Machine-learning estimates, not calculations

crystal; method; remark; W_sep [J m-2]
Fm-3m ScAs (100)/Cmcm CaAg (001) interface; ML-estimated r²SCAN+rVV10; -; 1.3
I4₁md TaAs (001)/Pnma Nb₂C (100) interface; ML-estimated r²SCAN+rVV10; -; 3.6
P6/mmm NbB₂ (10-11)/P4₂/mnm V₈N (100) interface; ML-estimated r²SCAN+rVV10; -; 5.7
P6₃mc CdS (0001)A/P6₃mc CuI (10-10) interface; ML-estimated r²SCAN+rVV10; -; 0.5
F-43m AlP (110)/Cmcm Gd₃NbO₇ (100) interface; ML-estimated r²SCAN+rVV10; -; 1.5
Cmcm ScGe (111)/Im-3m Nb (100) interface; ML-estimated r²SCAN+rVV10; -; 2.9
Fm-3m Co(100) on I4/mmm VNi3(001); ML-estimated r²SCAN+rVV10; -; 6.4
La(111) on SrMoO4(001) (scheelite structure); ML-estimated r²SCAN+rVV10; this method failed a lab check: a work of adhesion's change between two substrates; 1.5
P6₃22 Ni₃N (10-11)/Fm-3m LaH₂ (110) interface; ML-estimated r²SCAN+rVV10; -; 2.7
P6/mmm HfB₂ (10-11)/P6₃/mmc Ti₃Al (10-10) interface; ML-estimated r²SCAN+rVV10; -; 4.2
Pa-3 RuSe₂ (100)/Pnma LaInO₃ (100) interface; ML-estimated r²SCAN+rVV10; -; 0.8
I4/mcm CuAl₂ (211)/Fm-3m Pb (100) interface; ML-estimated r²SCAN+rVV10; -; 1.3
Pm-3m VTc(100) on Pm-3m TbMg(100); ML-estimated r²SCAN+rVV10; -; 3.5
Fm-3m SrSe (100)/R-3m YOF (0001) interface; ML-estimated r²SCAN+rVV10; -; 0.4
Pm-3m LaPb₃ (111)/P-3m1 HfTe₂ (0001) interface; ML-estimated r²SCAN+rVV10; -; 0.6
P6₃/mmc Ho (0001)/Fm-3m VN (100) interface; ML-estimated r²SCAN+rVV10; -; 2.9
P-3m1 ZrTe₂ (0001)/Pnma ZrGe (001) interface; ML-estimated r²SCAN+rVV10; -; 1
Fm-3m Cu (111)/P4/mbm Nb₃Si₂ (100) interface; ML-estimated r²SCAN+rVV10; -; 3.3
Cmcm Hf₃AlN (001)/Pnma CaZrO₃ (100) interface; ML-estimated r²SCAN+rVV10; this method failed a lab check: work of separation; 2
I4/mmm VNi₃ (101)/Pnma IrSi (011) interface; ML-estimated r²SCAN+rVV10; -; 4.5
Cmcm CaAg (001)/Pm-3n Mo₃Ga (110) interface; ML-estimated r²SCAN+rVV10; -; 2.4
Pbcn CaNb₂O₆ (100)/P2₁/c LaTaO₄ (001) interface; ML-estimated r²SCAN+rVV10; -; 1.6
P-6m2 TaN(10-10) on Pnnm In4Se3(010); ML-estimated r²SCAN+rVV10; this method failed a lab check: work of separation; 0.4
Fd-3m LaRu₂ (110)/P-43m Cu₃NbSe₄ (110) interface; ML-estimated r²SCAN+rVV10; this method failed a lab check: work of separation; 2.4
I4₁/amd YSi₂ (103)/R-3m TlBiTe₂ (0001) interface; ML-estimated r²SCAN+rVV10; this method failed a lab check: work of separation; 0.4
Fd-3m YNi₂ (110)/Pnma Co₂Si (001) interface; ML-estimated r²SCAN+rVV10; -; 4.6
P6₃/mmc BaNiO₃ (11-20)/R-3m KNdTe₂ (10-14) interface; ML-estimated r²SCAN+rVV10; -; 1.4
R-3 BaSnF₆ (10-10)/P6₃mc CdSe (11-20) interface; ML-estimated r²SCAN+rVV10; -; 0.4
P4/mbm Hf3Ge2(111) on P63/mmc Be(0001); ML-estimated r²SCAN+rVV10; -; 3
Cmcm CaTi₂O₄ (001)/P2/c ScNbO₄ (110) interface; ML-estimated r²SCAN+rVV10; this method failed a lab check: work of separation; 1.4
P6/mmm LaGa₂ (10-12)/Pnma NiSi (111) interface; ML-estimated r²SCAN+rVV10; -; 2.6
Pm-3m ThRh3(110) on I4/mmm HfH2(112); ML-estimated r²SCAN+rVV10; -; 4